Machine-learning estimates, not calculations

P-6m2 WC(10-11) with a Pmmn Cu3Ge(001) overlayer by ML-predicted r2SCAN+rVV10 -> interfacial work of separation 3.39 J m⁻²
Pm-3m AuZn(100) with an I4/m Ti4O5(101) overlayer by ML-predicted r2SCAN+rVV10 -> interfacial work of separation 3.07 J m⁻²
F-43m ErAuSn(110) with a R-3m As(0001) overlayer by ML-predicted r2SCAN+rVV10 (remark: this method failed a lab check: work of separation) -> interfacial work of separation 1.25 J m⁻²
R-3m HgIn(01-12) on P-31m Ta2N(11-2-1) by ML-predicted r2SCAN+rVV10 -> interfacial work of separation 2.16 J m⁻²